Estimated by a model fitted to DFT

| compound | functional | remark | ideal work of separation [J/m^2] |
|---|---|---|---|
| cubic MgPd(110)/orthorhombic Cs$_{2}$P$_{3}$(001) junction | ML-r²SCAN+rVV10 | this method failed a lab check: work of separation | 0.33 |
| hexagonal Co(0001)/tetragonal TiAl(101) junction | ML-r²SCAN+rVV10 | - | 4.41 |
| cubic InP(111)B/hexagonal BaAgSb(0001) junction | ML-r²SCAN+rVV10 | - | 1.15 |
| cubic RuAl(110)/orthorhombic MoO$_{3}$(100) junction | ML-r²SCAN+rVV10 | this method failed a lab check: work of separation | 1.51 |
| P63/mmc Mg(10-10) on Fm-3m Mg2Sn(111) | ML-r²SCAN+rVV10 | this method failed a lab check: work of separation | 0.88 |
| rhombohedral NdAlO$_{3}$(0001)/orthorhombic PbO(100) junction | ML-r²SCAN+rVV10 | - | 0.52 |
| trigonal ZrTe$_{2}$(0001)/hexagonal Zr$_{5}$Si$_{3}$(0001) junction | ML-r²SCAN+rVV10 | - | 1.7 |
| Pm-3m YAg(110) on Cmcm TiSi2(021) | ML-r²SCAN+rVV10 | - | 2.79 |